# Neural-network predictions for possibly hypothetical materials (not first-principles results)

When C4Ba5AuTe4S2 (P-1) is calculated with ML-r2SCAN with spin–orbit coupling, the conduction spin splitting is 0.0 meV.